| formula | symmetry | case | method | remark | result |
|---|---|---|---|---|---|
| amorphous SiTeSe (atomic ratio Si:Te:Se = 44:42:14) | - | - | ML-r2SCAN+D3 | a learned potential made the glass | energy of formation (E_form) -0.1 eV/atom |
| ML WSSe (Se side down) on an Au(100) electrode | - | - | ML-r2SCAN+rVV10 | - | unrelaxed W_sep 0.7 J/m^2 |
| BaCrF5 | C2/c | - | ML-r2SCAN+U+rVV10 | - | B0 59 GPa |
| orthorhombic Cd₂Ca | #74 | - | ML-DFT (r2SCAN) | - | plasma energy ħω_p 4.6 eV |
| Mg15Zn8Hg14Te37 | I-4m2 | - | ML-r2SCAN+rVV10 | - | elastic shear modulus 15 GPa |
| orthorhombic BeCaO₂ | #62 | neutral oxygen vacancy, μ_O at the O-rich limit | ML-DFT (r2SCAN) | - | energy of formation 6.9 eV |
| AuIn₂/Si(100), with Mo segregated at the interface | - | - | ML-r2SCAN with HSE06 band edges | this method failed a lab check | Schottky barrier to the conduction band 0.6 eV |
| rhombohedral HfS₂ | #166 | hydrogen in an interstitial position | ML-hybrid DFT (HSE06) | further charges may be stable | (+/0) thermodynamic transition level above the valence band edge 1.8 eV |
| orthorhombic CeCaO₃ | #62 | - | ML-DFT (r2SCAN) | - | E_f -3.5 eV/atom |
| β-Al₀.₇₅In₀.₂₅GaO₃/β-(Al₀.₃₇₅Ga₀.₆₂₅)₂O₃ interface on a (010) β-Al₀.₅Lu₀.₂₅Ga₁.₂₅O₃ substrate | - | - | an ML model of a dielectric-dependent hybrid + SOC | this method failed a lab check | barrier height for electrons going from β-Al₀.₇₅In₀.₂₅GaO₃ to β-Al₀.₇₅Ga₁.₂₅O₃ 0.3 eV |
| NaCaTl4Hg9Cl25 | P-1 | - | ML-hybrid DFT (HSE06) | - | estimated energy gap 3.7 eV |
| cubic MgN₂O₆ | #205 | oxygen self-interstitial | ML-r2SCAN with HSE06 band edges | further charges may be stable | (0/-) thermodynamic transition level above the valence band edge 3.8 eV |